# Learned estimates of DFT results for possibly hypothetical materials

With ML-r2SCAN+rVV10, we obtain for Y2Ga2Se3S3 (P-1) an estimated band gap E_g of 2.04 eV.
With an ML model of the study of adsorption in HSE06 (starting from r2SCAN's structures), we obtain for the (010) face of monoclinic Hg2CuSe3 (Cc, no. 9) an adsorption energy E_ads of H at the HSE06 level of -0.21 eV.
Calculations on monoclinic Fe3SnW2 (P21/m, no. 11) with ML-r2SCAN yield a modulus of elasticity in shear of 72 GPa.
With ML-r2SCAN, we obtain for Zn3Ni4P4 (Immm) a modulus of elasticity in shear of 45.1 GPa.
Calculations on the Mo (110)/K2PtCl4 (111) interface with ML-r2SCAN+rVV10 (remark: this method failed a lab check) yield a work of separation (WoS) of 1.56 J/m2.
With ML-HSE06, we obtain for monoclinic KRb5Sb2Au4 (P21/m, no. 11) an estimated band gap E_g of 1.56 eV.
With ML-r2SCAN, we obtain for the (12-32) face of rhombohedral Ni3SnY2 (R-3m, no. 166) a work function of 3.41 eV.
Calculations on amorphous Al36Si36Pb28 oxide with ML-r2SCAN+rVV10 (remark: a learned potential made the glass) yield a formation energy relative to the pure elements of -2.71 eV atom⁻¹.
Calculations on trigonal PdFe5MnTi6F5 (P-31m, no. 162) with ML-r2SCAN yield a B_0 of 115 GPa.
With ML-r2SCAN, we obtain for Sr as a dilute alloying solute in fcc Pd a solution energy relative to the elemental solute of -0.58 eV.
With ML-r2SCAN, we obtain for the (110) face of Sc2Cd3Ge3O12 garnet an ionisation energy of 6.24 eV.
With ML-r2SCAN+rVV10, we obtain for Ir(111) on CoSi2(111) (fluorite structure) (remark: this method failed a lab check) an interfacial cleavage energy of 4.34 J/m2.